compound & symmetry & method & result \\
\hline
triclinic potassium radium bromide (K2RaBr6) & P-1 & ML-r²SCAN+rVV10 & G 6.9 GPa \\
trigonal YZr3SbPd9 & P-3m1 & ML-r2SCAN & bulk resistivity at room temperature 47 micro-ohm cm \\